Approximate values from a learned model for possibly hypothetical materials.

We ran ML-r2SCAN+rVV10 on Au1 Se2 Si2 Te3 [P21/c, no. 14] and found that its effective mass of a hole (m*h) is 1.40 mₑ.
We ran ML-r2SCAN+U on Cl2 Co1 O3 [C2/m, no. 12] and found that its effective mass of a hole (m*h) is 2.99 mₑ.
When Bi1 Li1 S6 Si1 Th1 [R3m, no. 160] is calculated with ML-r2SCAN+rVV10, the effective mass of a hole (m*h) is 1.29 mₑ.
When As4 Cd1 Ga1 Ge2 K1 [Pmc21, no. 26] is calculated with ML-DFT (r2SCAN), the effective mass of a hole (m*h) is 0.53 mₑ.
We ran ML-DFT (r2SCAN) on F6 Mg1 Sn2 [P21/c, no. 14] and found that its effective mass of a hole (m*h) is 3.7 mₑ.
We ran ML-r2SCAN+rVV10 on C5H9N2O8Y [C2221] and found that its effective mass of a hole (m*h) is 6.1 mₑ.
We ran ML-r2SCAN+rVV10 on Mg3 O5 Sr4 Te2 [P-1, no. 2] and found that its effective mass of a hole (m*h) is 0.95 mₑ.
When C10H8CuN10 [P21/c] is calculated with ML-r2SCAN+rVV10, the effective mass of a hole (m*h) is 12.7 mₑ.
When Ba2 F8 U1 [P-42m, no. 111] is calculated with ML-r2SCAN+U, the effective mass of a hole (m*h) is 47 mₑ.
When K1 O1 S1 Ta1 [P63mc, no. 186] is calculated with ML-DFT (r2SCAN), the effective mass of a hole (m*h) is 0.58 mₑ.
When Cl2 Gd1 La1 O2 [P4mm, no. 99] is calculated with ML-r2SCAN, averaged at 300 K, over all directions, the average hole effective mass is 2.44 mₑ.
We ran ML-DFT (r2SCAN) on F6 Ga1 In1 Mg1 [C222, no. 21] and found that its effective mass of a hole (m*h) is 2.26 mₑ.